1. orthorhombic GaF3 (gallium trifluoride) (space group Cmcm): ML-r2SCAN meta-GGA effective hole mass 6.3 m_0
2. monoclinic C19H18FNO (space group P21): ML-HSE06 hybrid DFT predicted Eg 4.21 eV
3. tetragonal Ir4Ni3Pd5 (space group P4mm): ML-DFT (PBEsol) bulk modulus B0 259 GPa
4. cubic Ni2O8Ti3 (space group P4332), (110) slab: ML-r2SCAN meta-GGA E_vac − E_VBM 6.78 eV
5. film of Bi(0001) on SrMoO4(112) (scheelite structure): ML-r2SCAN+rVV10 (remark: this method failed a lab check) work of separation (WoS) 0.33 J/m2
6. monoclinic NdPtRh9Sn6Th3 (space group C2/m), (40-1) slab: ML-r2SCAN meta-GGA E_vac − EF 3.88 eV
7. triclinic IrRh5S8 (space group P-1), (01-1) slab: ML-r2SCAN meta-GGA E_vac − EF 5.34 eV
8. Co(0001) (P63/mmc) deposited on Lu2SiO5(11-1) (C2/c): ML-r2SCAN+rVV10 with HSE06 band edges (remark: this method failed a lab check) n-type SBH 2.55 eV
9. orthorhombic LaMgScSe4 (space group Imma): ML-r2SCAN+rVV10 effective hole mass 0.97 m_0
10. cubic Mg2Ni39P6Sb4Sn2 (space group Fm-3m), (211) slab: ML-r2SCAN meta-GGA E_vac − EF 4.56 eV
11. Cd(0001) on LaPO4(001) (monazite structure): ML-r2SCAN+rVV10 with HSE06 band edges n-type SBH 2.84 eV
12. KP2 (space group C2/m), C on P's site: ML-HSE06 hybrid DFT (remark: further charges may be stable) (−/0) charge transition level above the VBM 0.97 eV
13. β-Al1.25In0.5Ga0.25O3/β-Al0.75In0.5Ga0.75O3 interface, coherently strained to (001)-oriented β-Al0.75In0.5Ga0.75O3: an ML model of a dielectric-dependent hybrid+SOC (remark: this method failed a lab check) barrier height for electrons going from β-Al1.25In0.5Ga0.25O3 to β-Al0.75In0.5Ga0.75O3 -0.36 eV
14. tetragonal BaCa2Sr9 (space group P4/mmm): ML-r2SCAN meta-GGA E_form 0.03 eV per atom
15. triclinic C14H8Mg3N10O6 (space group P-1): ML-r2SCAN+rVV10 CBM effective mass 10.0 m_0
16. Ca2Ge2Bi (space group C2/c): ML-HSE06 hybrid DFT predicted Eg 0.00 eV
17. orthorhombic Ca2Cu5Ga5 (space group Pmmm), (110) slab: ML-r2SCAN meta-GGA E_vac − EF 3.72 eV
18. NdRhO3(001) (Pnma) on top of RhF3(10-14) (R-3c): ML-r2SCAN+rVV10 with HSE06 band edges (remark: 4f levels left out) barrier height for holes going from NdRhO3 to RhF3 0.65 eV
19. hexagonal Al3C4La2 (space group P63/mmc), (0001) slab: an ML model of the study of adsorption in HSE06 (starting from r2SCAN's structures) ΔE_O* (HSE06) -1.84 eV
20. trigonal Al2Ga2SrY (space group P-3m1): ML-r2SCAN meta-GGA plasma frequency 3.77 eV
21. ScAl3C3 (space group P63/mmc), N on C's site, in the growth that favours it most: ML-r2SCAN with HSE06 band edges (remark: further charges may be stable) midgap formation energy -0.08 eV
22. cubic AgCoGa3Mo24Si7 (space group Im-3): ML-r2SCAN meta-GGA plasma frequency 3.34 eV
23. monoclinic In2N2Se7 (space group C2/m): ML-HSE06, on the structure from r2SCAN+U high-frequency dielectric constant 6.38
24. orthorhombic AlN4P4Tl7 (space group Fmm2), for T = 300 K: ML-r2SCAN meta-GGA lattice thermal conductivity without isotope scattering 1.59 W m⁻¹ K⁻¹